# ML estimates for real and hypothetical materials (not calculations)

Crystal & Symmetry & System & Method & Remark & (+/0) CTL above the VBM [eV] \\
\hline
monoclinic GaZnAgSe₃ & Cm, no. 8 & Sr_Ag defect & ML-HSE06 & further charges may be stable & 1.11 \\